| formula | method | electron barrier height [eV] |
|---|---|---|
| W(110) on SrO-ended SrTiO3(001) (cubic perovskite structure) | ML-r2SCAN+rVV10 with HSE06 band edges | 0.05 |